Estimated by a model fitted to DFT

Crystal, Method, Remark, Work of separation [J/m2]
Na(110) with a SrAg₅(0001) overlayer, ML-estimated r2SCAN+rVV10, -, 1.15
I4/mcm SrS2(001) on Fm-3m BaO(100), ML-estimated r2SCAN+rVV10, -, 0.42
Fm-3m Fe3Si(111) on P4/nmm LaOF(101), ML-estimated r2SCAN+rVV10, this method failed a lab check: work of separation, 1.73
Au(111) with a Cu₃Al(001) overlayer, ML-estimated r2SCAN+rVV10, -, 2.79